Ca2ReCl6 (space group C2/m) / ML-r²SCAN / bulk modulus 12.3 GPa
TaGa2 (space group I4_1/amd) / ML-r²SCAN / bulk modulus 150 GPa
Be6Cr3Co4Pd (space group Pmma) / ML-r²SCAN / bulk modulus 163 GPa
Ti6Be3Co6Re3Ru (space group P4/mmm) / ML-r²SCAN / bulk modulus 206 GPa
Sc4Ga10GeTe8As7 (space group I4/mmm) / ML-r²SCAN / bulk modulus 54 GPa
Cd5SiP5Pt4 (space group P-3) / ML-r²SCAN / bulk modulus 115 GPa
YPd5Ga2 (space group P2_1/m) / ML-r²SCAN / bulk modulus 138 GPa
CaLaNi6Cu4 (space group P6/mmm) / ML-GGA-PBEsol / bulk modulus 139 GPa
Sr2Ir2Zn (space group Immm) / ML-r²SCAN / bulk modulus 82 GPa
PdTi35N36 (space group P4/mmm) / ML-LDA / bulk modulus 309 GPa
Mg6In4IrRh7 (space group I4) / ML-r²SCAN / bulk modulus 131 GPa
La3MgSc4Zn8Cu4 (space group C2/m) / ML-r²SCAN / bulk modulus 71 GPa
Sb4Pd9Se9N2 (space group P-3m1) / ML-r²SCAN / bulk modulus 62 GPa
ScMgGeAs (space group Cmcm) / ML-r²SCAN / bulk modulus 73 GPa
C4H6N6O3 (space group C2/c) / ML-r²SCAN / bulk modulus 17.2 GPa
NH4AlBAs2O8(OH) (space group P2_1/c) / ML-r²SCAN / bulk modulus 53 GPa